Estimated by a model fitted to DFT

anatase titanium(IV) oxide (I4_1/amd, no. 141), silicon-on-titanium substitution paired with a phosphorus-on-titanium substitution | estimated hybrid DFT (HSE06) | binding energy (Fermi level at the conduction band minimum, positive if bound) 0.34 eV